Properties predicted by machine learning for materials that may not exist (not calculations).

Ba2Sb2O7 (space group P-1)
functional: ML-DFT-r2SCAN
electron polaron effective mass: 0.89 m0